Machine-learning estimates.

| Compound | Space group | Method | Mean hole mass [mₑ] |
|---|---|---|---|
| trigonal Mg4 S2 Te5 Zn3 | P-3m1, trigonal | an ML model of a calculation of effective masses (r²SCAN on HSE06's structure, without spin-orbit coupling) | 0.57 |